Machine-learning estimates, not calculations

Task: estimate the ML-estimated HSE06 result for the H_i defect and Cu at a site normally held by Zr on neighbouring sites in monoclinic ZrO2.
Answer: binding energy, neutral complex from neutral partners 5.01 eV